# Approximate values from a learned model for real and hypothetical materials (not calculations)

Calculations on monoclinic InRh2As (No. 4) with ML-r2SCAN+rVV10 yield an estimated band gap of 0.00 eV.

Calculations on the (311) surface of SrYb2O4 (Fd-3m) (from the bulk band edges) with ML-hybrid DFT (HSE06) yield an E_vac − E_VBM of 5.27 eV.

With ML-DFT (r2SCAN), we obtain for hexagonal MgCa3H16N8 (No. 186) an isotope-pure κph at T = 300 K, averaged over directions (BTE, r2SCAN) of 2.15 W/(m·K).

With an ML model of a dielectric-dependent hybrid+SOC, we obtain for the LaAl0.75Sc0.25O3/SrTi0.25Ge0.75O3 heterojunction on LaAl0.75Y0.25O3(001) (remark: this method failed a lab check) a CBO (second layer − the first layer) of -1.55 eV.

Calculations on tetragonal Al5AuY (No. 123) with ML-DFT (r2SCAN) yield an estimated band gap of 0.00 eV.

With ML-r2SCAN+rVV10, we obtain for P6/mmm TaB2(0001) on P-3m1 BaMg2P2(0001) (remark: this method failed a lab check) a work of interfacial separation of 1.85 J/m2.

With ML-DFT (r2SCAN), we obtain for Lu15ZrTi2Ag6Pt12 (P1) a G-modulus of 37.9 GPa.

With ML-r2SCAN+rVV10, we obtain for BiF3(100) covered by Rb2S3(100) (remark: this method failed a lab check) a work of interfacial separation of 0.68 J/m2.

With ML-DFT (r2SCAN), we obtain for triclinic Mg2Nd2SiN2O4 (No. 2) an ε(0) of 19.2.

Calculations on the (0001) surface of ScHfNb2C4 (R-3m) with ML-DFT (r2SCAN) yield a γ_surf of 3.37 J/m2.

With ML-DFT (r2SCAN), we obtain for amorphous W72B28 (remark: a learned potential made the glass) a mass density (ρ) of 16.52 g/cm^3.

With ML-DFT (r2SCAN), we obtain for the (100) monoclinic Nb4Mg3O12F2 surface (No. 15) an E_vac − E_VBM of 8.08 eV.

Calculations on the NaScO2(0001)/BaSe(100) heterointerface with ML-r2SCAN+rVV10 with HSE06 band edges yield a VBO (film − the substrate) of -0.12 eV.

Calculations on GaP0.25Sb0.75/In0.5625Ga0.4375As0.8125P0.1875 on InAs(001) with ML-HSE06+SOC (remark: this method failed a lab check) yield a CBO (second layer − the first layer) of -0.53 eV.

With ML-DFT (r2SCAN), we obtain for the (0001) rhombohedral InSc3Pt4O14 surface (No. 166) (from the bulk band edges) an E_vac − E_VBM of 6.28 eV.

With ML-r2SCAN with HSE06 band edges, we obtain for a film of VGe2 on Si(110), with Pt segregated at the interface (remark: this method failed a lab check) an n-SBH of 0.68 eV.

Calculations on monoclinic Zr3Co2O8 (No. 15) with ML-r2SCAN+U and PBEsol+U yield an electronic dielectric constant of 4.97.

With ML-DD-RSH-CAM, we obtain for Er on Ag's site in ErAgS2 (Pnma) (remark: further charges may be stable; 4f levels left out) an E(0/-1) - E_VBM of 3.00 eV.

Calculations on monolayer PbI2 on Zr(0001) with ML-r2SCAN+rVV10 with HSE06 band edges (remark: this method failed a lab check) yield an n-SBH of 1.22 eV.

With ML-r2SCAN+rVV10 with HSE06 band edges, we obtain for bcc W(110)/CrN(100) (remark: this method failed a lab check) an n-SBH of 0.34 eV.

With ML-DFT (r2SCAN), we obtain for Ta12Cu8Si2S25 (P-6m2) a plasma energy ħω_p (r2SCAN) of 1.52 eV.

Calculations on O migration by the vacancy mechanism in MgGa2TiO6 (P-1) (charge: -2, path: the easiest) with ML-r2SCAN+rVV10 on a learned potential's paths yield an E_mig of 0.93 eV.

With ML-r2SCAN+rVV10 with HSE06 band edges, we obtain for the CaTe(100)/Si3Ge(210) [diamond structure (310)] heterointerface a VBO (film − the substrate) of -0.85 eV.

With ML-DFT (r2SCAN), we obtain for cubic NbTi3O (No. 221) a G-modulus of 77 GPa.

Calculations on the AlGaN (Al content 87.5%)/InAlN (In content 12.5%) heterojunction on GaN(0001) with ML-HSE06+SOC (remark: this method failed a lab check) yield a VBO (first layer − the second layer) of -0.04 eV.

With ML-DFT (r2SCAN), we obtain for orthorhombic SrZrNAl (No. 47) a G-modulus of 52 GPa.

With ML-r2SCAN+rVV10, we obtain for monoclinic UMgNa2Te4 (No. 10) an estimated band gap of 0.37 eV.

With ML-DFT (PBEsol), we obtain for the (11-21) trigonal Cu8Si surface (No. 162) a work function of 4.95 eV.

With ML-r2SCAN+rVV10, we obtain for the (100) surface of Hf2O (Pnnm) a γ_surf of 2.11 J/m2.

Calculations on the (001) orthorhombic NGa2 surface (No. 70) with ML-BEEF-vdW, on RPBE's structures yield a H adsorption energy (BEEF-vdW) of -0.07 eV.

With ML-DFT (r2SCAN), we obtain for the (110) tetragonal Ta2Ac3N5S2 surface (No. 139) (from the bulk band edges) an E_vac − E_VBM of 4.92 eV.

With an ML model of a dielectric-dependent hybrid+SOC, we obtain for β-In0.25Ga1.75O3/β-Al0.75Ga1.25O3 on β-Al1.25In0.5Ga0.25O3(001) (remark: this method failed a lab check) a VBO (first layer − the second layer) of 0.01 eV.